Values estimated by a neural network for known or invented materials.

We ran an ML model of a dielectric-dependent hybrid + SOC on the interface of NaSbO3 with BaxSr1−xTiO3 (x = 0.5), (001) orientation, at the in-plane lattice constant of SrHf0.25Ti0.75O3 (remark: this method failed a lab check) and found that its conduction band step from NaSbO3 to Ba0.5Sr0.5TiO3 is 1.3 eV.
We ran ML-r2SCAN on Rb3PuO4(OH)2·H2O (space group P21/c) and found that its formation energy per atom is -1.8 eV/atom.